Rough figures, taken from calculations and perturbed at random

When the Sc_Zr-Ta_Zr complex in monoclinic ZrO2 (P21/c) is calculated with approximate HSE06, the +1/0 level relative to the VBM is 0.54 eV.